Surrogate-model predictions

With ML-r²SCAN+rVV10, we obtain for Pbam Ti9Se2(010) on P4/nmm LaOF(100) (remark: this method failed a lab check: work of separation) a work of separation of 1.36 J/m². With ML-r²SCAN+rVV10, we obtain for a film of KErS2 (10-11) [R-3m] on MgF2 (100) [P42/mnm] a work of separation of 0.45 J/m². Calculations on a film of Ta2GaC (0001) [P63/mmc] on Sr2Ge (100) [Pnma] with ML-r²SCAN+rVV10 (remark: this method failed a lab check: work of separation) yield a work of separation of 1.42 J/m². With ML-r²SCAN+rVV10, we obtain for a film of ZnGa2Se4 (100) [I-4] on Cu2WS4 (001) [I-42m] a work of separation of 0.19 J/m². Calculations on a film of CaSO4 (001) [Cmcm] on ZnF2 (100) [P42/mnm] with ML-r²SCAN+rVV10 yield a work of separation of 0.71 J/m². With ML-r²SCAN+rVV10, we obtain for Pmmn RuB2(001) on P212121 BaSiO3(001) (remark: this method failed a lab check: work of separation) a work of separation of 1.91 J/m². With ML-r²SCAN+rVV10, we obtain for a film of CrB4 (100) [Pnnm] on TiNiSn (110) [F-43m] (remark: this method failed a lab check: work of separation) a work of separation of 4.16 J/m². Calculations on a film of ScS (100) [Fm-3m] on Rh2O3 (100) [Pbcn] with ML-r²SCAN+rVV10 (remark: this method failed a lab check: work of separation) yield a work of separation of 3.09 J/m². Calculations on the Ce (111)–ThO2 (111) (fluorite structure) interface with ML-r²SCAN+rVV10 (remark: this method failed a lab check: a work of adhesion's change between two substrates) yield a work of separation of 1.3 J/m². Calculations on a film of PaAs (100) [Fm-3m] on RuAl (100) [Pm-3m] with ML-r²SCAN+rVV10 yield a work of separation of 5.7 J/m². Calculations on a film of AlInP2 (100) [P-4m2] [zincblende (110)] on Co3O4 (111) [Fd-3m] with ML-r²SCAN+rVV10 yield a work of separation of 2.16 J/m². With ML-r²SCAN+rVV10, we obtain for a film of Ti2O (0001) [P-3m1] on MoS2 (0001) [R3m] (remark: this method failed a lab check: work of separation) a work of separation of 2.15 J/m². With ML-r²SCAN+rVV10, we obtain for a film of LiZn (100) [Fd-3m] on LaRh (001) [Cmcm] a work of separation of 1.74 J/m². Calculations on a film of Nb3Al2C (100) [P4132] on ZrB12 (100) [Fm-3m] with ML-r²SCAN+rVV10 yield a work of separation of 4.23 J/m². With ML-r²SCAN+rVV10, we obtain for Mg(0001) on Ta3N5(110) (pseudobrookite structure) (remark: this method failed its lab check) a work of separation of 1.14 J/m². With ML-r²SCAN+rVV10, we obtain for the CoAl (110)–TaN-terminated Ta2N (−12−11) (ε-Fe2N structure) interface (remark: this method has passed no lab check, and failed one on pairs that react) a work of separation of 3.93 J/m². With ML-r²SCAN+rVV10, we obtain for I4/mmm NbPd3(001) on I41/amd WB(001) a work of separation of 4.89 J/m². With ML-r²SCAN+rVV10, we obtain for a film of Mo2C (010) [Pbcn] on YSi (010) [Cmcm] a work of separation of 2.77 J/m². With ML-r²SCAN+rVV10, we obtain for a film of Ti2GaN (0001) [P63/mmc] on Ti3O (0001) [P-31c] a work of separation of 4.78 J/m². Calculations on a film of ZrW2 (110) [Fd-3m] on Cu3TaSe4 (110) [P-43m] with ML-r²SCAN+rVV10 (remark: this method failed a lab check: work of separation) yield a work of separation of 2.74 J/m². Calculations on a film of HfGe2 (001) [Cmcm] on CuSe2 (010) [Pnnm] with ML-r²SCAN+rVV10 yield a work of separation of 1.35 J/m². Calculations on a film of Hf3Si2 (100) [P4/mbm] on LaRu2 (110) [Fd-3m] with ML-r²SCAN+rVV10 yield a work of separation of 4.28 J/m². With ML-r²SCAN+rVV10, we obtain for a film of Co2Si (101) [Pnma] on AgInS2 (110) [I-42d] (remark: this method failed a lab check: work of separation) a work of separation of 2.11 J/m². Calculations on a film of MnPt (101) [P4/mmm] on BaTiO3 (100) [P4mm] with ML-r²SCAN+rVV10 (remark: this method failed a lab check: work of separation) yield a work of separation of 1.59 J/m². Calculations on I41md NbAs(001) on P21/c ZnAs2(100) with ML-r²SCAN+rVV10 (remark: this method failed a lab check: work of separation) yield a work of separation of 2.03 J/m². Calculations on a film of Te3SeO8 (001) [P-1] on CdS (11-20) [P63mc] with ML-r²SCAN+rVV10 yield a work of separation of 0.23 J/m². Calculations on I-4 ZnGa2Te4(100) on R-3m CuRhO2(10-11) with ML-r²SCAN+rVV10 yield a work of separation of 1.39 J/m². With ML-r²SCAN+rVV10, we obtain for the Mo (110)–Pt-terminated PtCoO2 (0001) (delafossite structure) interface (remark: this method has passed no lab check, and failed one on pairs that react) a work of separation of 6.61 J/m². Calculations on Fm-3m ZrC(100) on Fm-3m Pt(110) with ML-r²SCAN+rVV10 yield a work of separation of 3.74 J/m². Calculations on a film of TaRu (110) [P4/mmm] on SrBi2Ta2O9 (100) [Cmc21] with ML-r²SCAN+rVV10 (remark: this method failed a lab check: work of separation) yield a work of separation of 3.37 J/m². With ML-r²SCAN+rVV10, we obtain for a film of PtSe2 (0001) [P-3m1] on IrO2 (101) [P42/mnm] a work of separation of 0.65 J/m². With ML-r²SCAN+rVV10, we obtain for a film of HfC (100) [Fm-3m] on Pd (100) [Fm-3m] a work of separation of 3.22 J/m².